compound	symmetry	system	theory	formation energy of a close antisite pair [eV]
Cr4Zr2Si5	Ibam	interchange of one Cr atom and one Zr atom, charge: 0	ML-r²SCAN	1.40
HfBa	Fd-3m	Hf and Ba on each other's sites, charge: 0	ML-r²SCAN	2.13
PtIrBa2Si2	P21	interchange of one Pt atom and one Si atom, charge: 0	ML-r²SCAN	2.02
Rh3La2Ge5	Ibam	interchange of one Ge atom and one Rh atom, charge: 0	ML-r²SCAN	1.23
CdCs4SbAs	P-4m2	interchange of one Cd atom and one Sb atom, charge: 0	ML-r²SCAN	1.32
La(OH)Se	P21/m	H and La on each other's sites, charge: 0	ML-r²SCAN	4.58
Zn2SiNi7Bi3	P3m1	interchange of one Bi atom and one Ni atom, charge: 0	ML-r2SCAN+rVV10	2.22
Al2Sc4Si5	Ibam	interchange of one Sc atom and one Al atom, charge: 0	ML-r²SCAN	1.61
SnCo6BeP5	Pnnm	interchange of one Co atom and one Be atom, charge: 0	ML-r²SCAN	1.27
Ca2FeAlO6	P21/c	Al and Ca on each other's sites, charge: 0	ML-r²SCAN	3.90
HfMgCaO4	Pnma	interchange of one Ca atom and one Mg atom, charge: 0	ML-r²SCAN	0.43
CsHf2O3N	Imm2	Hf and Cs on each other's sites, charge: 0	ML-r²SCAN	5.14
NbZr2O4	Immm	Zr and Nb on each other's sites, charge: 0	ML-r²SCAN	0.31
Cr2Sc2Ba3P2O5	Pmmm	interchange of one Cr atom and one Sc atom, charge: 0	ML-r²SCAN	1.99
Mg3HgTe4	P-4m2	interchange of one Mg atom and one Hg atom, charge: 0	ML-r2SCAN+rVV10	-0.04
CdHf3B4	R-3m	interchange of one Hf atom and one Cd atom, charge: 0	ML-r²SCAN	3.36
TaAl	Pmma	Al and Ta on each other's sites, charge: 0	ML-r²SCAN	1.16
Pr2Zn6Si3	P-62m	Si and Zn on each other's sites, charge: 0	ML-r²SCAN	0.78
Pt2La	Fd-3m	interchange of one La atom and one Pt atom, charge: 0	ML-r²SCAN	3.59
Zn3RuSc3	Pnma	interchange of one Ru atom and one Zn atom, charge: 0	ML-r²SCAN	0.42
LaCrNi3	P63/mmc	Cr and Ni on each other's sites, charge: 0	ML-r²SCAN	0.65
NiHfB4	Pbam	interchange of one Hf atom and one Ni atom, charge: 0	ML-r²SCAN	3.18
TlK2Rb3F6	C2/m	interchange of one K atom and one Tl atom, charge: 0	ML-r²SCAN	-0.20
K2SnO3 (potassium metastannate)	P212121	interchange of one K atom and one Sn atom, charge: 0	ML-r²SCAN	2.90
MgWN2	P63/mmc	Mg and W on each other's sites, charge: 0	ML-r²SCAN	5.90
Pb3SiTe4	Pm-3m	interchange of one Pb atom and one Si atom, charge: 0	ML-r2SCAN+rVV10	-0.14
ZnS (zinc monosulfide)	F-43m	interchange of one Zn atom and one S atom, charge: 0	ML-r2SCAN+rVV10	7.84
Zn8ON2	C2/m	interchange of one N atom and one O atom, charge: 0	ML-r²SCAN	-0.23
YErSm2P4	P2/m	interchange of one Er atom and one Y atom, charge: 0	ML-r²SCAN	-0.01
Au8ZnAl2	P-1	Al and Au on each other's sites, charge: 0	ML-r²SCAN	0.36
BeZn3Se4	I-4	interchange of one Be atom and one Zn atom, charge: 0	ML-r²SCAN	0.05
HfFe6Si6	Immm	Fe and Si on each other's sites, charge: 0	ML-r²SCAN	2.01